{"formula": "ZnInTe₂(111̄) slab", "sg": "C2/c", "xc": "ML-r2SCAN+rVV10", "IP [eV]": 5.0}